* LiYZn4TeS5 (R3m): ML-r²SCAN+rVV10 pressure derivative of the band gap 3 meV/GPa
* Er2ZrS5 (Pnma): ML-r2SCAN meta-GGA (remark: 4f levels left out) pressure derivative of the band gap -17 meV/GPa
* LiYMn3O8 (Cm): ML-r²SCAN+U pressure derivative of the band gap 19 meV/GPa
* MgAl2C2 (P-3m1): ML-r2SCAN meta-GGA pressure derivative of the band gap 7 meV/GPa
* YI3 (I4mm): ML-r²SCAN+rVV10 pressure derivative of the band gap -240 meV/GPa
* Y2K2Te3Se (Cm): ML-r²SCAN+rVV10 pressure derivative of the band gap -65 meV/GPa
* CaCl2F8 (C2/c): ML-r2SCAN meta-GGA pressure derivative of the band gap -9 meV/GPa
* RbH3Se2O6 (P1): ML-r2SCAN meta-GGA pressure derivative of the band gap -12 meV/GPa
* TcTi(BO3)2 (P-1): ML-r²SCAN+U pressure derivative of the band gap -8 meV/GPa
* AgGa4P3Se2 (P-4m2): ML-r²SCAN+rVV10 pressure derivative of the band gap 55 meV/GPa
* Ca3GeSe6 (Cmc21): ML-r²SCAN+rVV10 pressure derivative of the band gap -23 meV/GPa